Estimated by a model fitted to DFT

With surrogate HSE, we obtain for a fluorine–nitrogen defect pair (F_{Si}–N_{C}) in 4H-silicon carbide (remark: shallow levels aren't counted) an ε(2+/+) − E_v of 1.19 eV.
With ML-estimated HSE, we obtain for vanadium migration by the interstitial mechanism in Si in Fd-3m (diamond-cubic, charge +1) a migration barrier of 1.22 eV.
Calculations on a phosphorus–scandium defect pair (P_{O}–Sc_{Hf}) in o-hafnium oxide in Pca21, No. 29 with ML-HSE yield an association energy (P_{O}⁷⁺ + Sc_{Hf}⁻ ⇌ (P_{O}-Sc_{Hf})⁶⁺, energy released on pairing) of 2.01 eV.
With estimated HSE, we obtain for a vacancy–carbon defect pair (Va_{O}–C_{i}) in θ-alumina (remark: shallow levels aren't counted) an ε(2+/+) − E_v of 2.77 eV.
Calculations on Mn on Zr's site next to interstitial Na in monoclinic ZrO2 in P21/c with estimated HSE (remark: shallow levels aren't counted) yield an ε(3+/2+) − E_v of 0.38 eV.
With ML-estimated HSE, we obtain for Be on In's site next to Ga on In's site in bixbyite In2O3 in Ia-3 an association energy (Fermi level at the host's own trapped hole's level, energy released on pairing) of 0.1 eV.
With surrogate HSE, we obtain for a vacancy of O next to interstitial vanadium (V, which isn't a vacancy) in rutile GeO2 in P42/mnm (remark: shallow levels aren't counted) an ε(+/0) − E_v of 3.42 eV.